Estimates, from a fitted model

compound | ML-estimated energy gap [electron volts]
Nd0.04Al1.96Te3 is 1.9
Rb1.9K0.1HgS2 (I4/mmm) is 2.9
KNa11V4O16 is 3.7
InGa0.3Al0.7S3 (P6_1, hexagonal) is 3.0
BiO12Sr3V3 is 2.6
Ge2MgNa4O6 is 4.6
BiIn2Ga0.8Al0.2S6 is 1.9
BiRb is 0.21
Ca0.3038Ni0.0062Sr0.38Ba0.31F2 is 8.7
HSbTe is 1.0
Nd2Si2.59Fe0.41O3.5N3.5 is 2.7
AgO12P3Ti2 is 3.0
Tl0.94K0.06InTe2 is 0.77
Mg1.6Cd0.4Sn is 0.29
H6Pr4CO is 1.1
Na6Mo4S2O21 is 3.9
HgK2Se2 (Ibam, orthorhombic) is 2.4
Mg0.95Co0.05TiO3 is 3.1
SbSeTeTl (R-3m, rhombohedral) is 0.30
K2ZnSn0.17Ge0.83Se4 is 2.4
C2N2S2Zn (C2/m, monoclinic) is 4.2
InLi2PS5 is 3.3
K2Ni1.7Sc0.3SeO6 is 3.1
HoRu0.01Ni0.99Bi is 0.05
Cs2AgBiBr5.77I0.23 is 2.2
Li2Co0.97Pb0.03S2O8 is 4.1
CaMg6Sb6Zn2 is 0.65
CoBr2.4Cl0.6 is 1.9
Ge0.01TeSn0.99 is 0.22
Ag4.2Rb1.8Mo10O33 is 2.5
NaV2I3O13 is 2.4
Tb2Te2.86Se0.14 is 0.9